Estimated by a model fitted to DFT

{"compound": "film of cubic ErMg(111) on tetragonal TiH₂(101)", "method": "ML-predicted r2SCAN+rVV10", "work of separation [J/m²]": 2.09}
{"compound": "film of monoclinic Ni₃Sn₄(001) on orthorhombic LaInO₃(110)", "method": "ML-predicted r2SCAN+rVV10", "remark": "this method failed a lab check: work of separation", "work of separation [J/m²]": 1.06}
{"compound": "film of orthorhombic YGe₃(010) on orthorhombic ScGe(010)", "method": "ML-predicted r2SCAN+rVV10", "work of separation [J/m²]": 2.72}
{"compound": "film of cubic CoSi(110) on orthorhombic FeAl₆(100)", "method": "ML-predicted r2SCAN+rVV10", "work of separation [J/m²]": 2.95}
{"compound": "P63/mmc K3As(10-11) on Fm-3m NiO(100)", "method": "ML-predicted r2SCAN+rVV10", "work of separation [J/m²]": 0.52}
{"compound": "film of cubic LaMg₂(111) on tetragonal Ni₃P(110)", "method": "ML-predicted r2SCAN+rVV10", "work of separation [J/m²]": 2.65}
{"compound": "Al3Sc(111) on HfO2(210) (polar orthorhombic hafnia structure)", "method": "ML-predicted r2SCAN+rVV10", "remark": "this method failed a lab check: a work of adhesion's change between two substrates", "work of separation [J/m²]": 1.43}
{"compound": "film of orthorhombic TiGe₂(010) on cubic TbHg(111)", "method": "ML-predicted r2SCAN+rVV10", "work of separation [J/m²]": 2.74}